- PbHf₀.₇₅Sn₀.₂₅O₃/BiIn₀.₂₅Lu₀.₇₅O₃ interface on Sr₀.₅Ca₀.₅HfO₃(001): an ML model of a dielectric-dependent hybrid + SOC (remark: this method failed a lab check) valence-band edge of PbHf₀.₇₅Sn₀.₂₅O₃ above that of BiIn₀.₂₅Lu₀.₇₅O₃ -0.33 eV
- LaScO₃/BaZr₀.₅Sn₀.₅O₃ interface on LaGaO₃(001): an ML model of a dielectric-dependent hybrid + SOC (remark: this method failed a lab check) valence-band edge of LaScO₃ above that of BaZr₀.₅Sn₀.₅O₃ 0.62 eV
- Ba₀.₅Sr₀.₅Zr₀.₅Ti₀.₅O₃/LaScO₃ interface on Ba₀.₅Sr₀.₅TiO₃(001): an ML model of a dielectric-dependent hybrid + SOC (remark: this method failed a lab check) valence-band edge of Ba₀.₅Sr₀.₅Zr₀.₅Ti₀.₅O₃ above that of LaScO₃ -0.18 eV
- SrHfO₃/CaSnO₃ interface on BiScO₃(001): an ML model of a dielectric-dependent hybrid + SOC (remark: this method failed a lab check) valence-band edge of SrHfO₃ above that of CaSnO₃ 0.23 eV
- β-Al1.25In0.25Ga0.5O3/β-Al1.25Ga0.75O3 on β-AlIn0.5Ga0.5O3(010): an ML model of a dielectric-dependent hybrid + SOC (remark: this method failed a lab check) valence-band edge of β-Al₁.₂₅In₀.₂₅Ga₀.₅O₃ above that of β-Al₁.₂₅Ga₀.₇₅O₃ -0.08 eV
- β-AlIn0.25Ga0.75O3/β-Al0.25In0.25Ga1.5O3 on β-AlIn0.25Ga0.75O3(−201): an ML model of a dielectric-dependent hybrid + SOC (remark: this method failed a lab check) valence-band edge of β-AlIn₀.₂₅Ga₀.₇₅O₃ above that of β-Al₀.₂₅In₀.₂₅Ga₁.₅O₃ -0.19 eV
- AgTaO3/PbZr0.5Ti0.5O3 on SrSnO3(001): an ML model of a dielectric-dependent hybrid + SOC (remark: this method failed a lab check) valence-band edge of AgTaO₃ above that of PbZr₀.₅Ti₀.₅O₃ -0.33 eV
- K₀.₅Na₀.₅Ta₀.₅Sb₀.₅O₃/KTaO₃ interface on KTaO₃(001): an ML model of a dielectric-dependent hybrid + SOC (remark: this method failed a lab check) valence-band edge of K₀.₅Na₀.₅Ta₀.₅Sb₀.₅O₃ above that of KTaO₃ -0.29 eV
- Na₀.₅Ag₀.₅TaO₃/NaTaO₃ interface on AgNb₀.₇₅Sb₀.₂₅O₃(001): an ML model of a dielectric-dependent hybrid + SOC (remark: this method failed a lab check) valence-band edge of Na₀.₅Ag₀.₅TaO₃ above that of NaTaO₃ 0.66 eV
- BaTiO3/Ba0.5Pb0.5Zr0.75Ti0.25O3 on KNbO3(001): an ML model of a dielectric-dependent hybrid + SOC (remark: this method failed a lab check) valence-band edge of BaTiO₃ above that of Ba₀.₅Pb₀.₅Zr₀.₇₅Ti₀.₂₅O₃ -0.47 eV
- β-Al1.25In0.5Ga0.25O3/β-Al1.25In0.25Ga0.5O3 on β-Al0.25In0.5Ga1.25O3(001): an ML model of a dielectric-dependent hybrid + SOC (remark: this method failed a lab check) valence-band edge of β-Al₁.₂₅In₀.₅Ga₀.₂₅O₃ above that of β-Al₁.₂₅In₀.₂₅Ga₀.₅O₃ 0.04 eV
- Ca0.5Pb0.5Zr0.25Hf0.75O3/SrTiO3 on SrZr0.25Sn0.75O3(001): an ML model of a dielectric-dependent hybrid + SOC (remark: this method failed a lab check) valence-band edge of Ca₀.₅Pb₀.₅Zr₀.₂₅Hf₀.₇₅O₃ above that of SrTiO₃ 0.60 eV